# ML estimates for real and hypothetical materials (not first-principles results)

Calculations on Va_{Ba}⁰ in BaGd2Te4 in No. 62 (Ba-rich) with ML-r2SCAN+rVV10 yield a defect formation energy of 5.9 eV.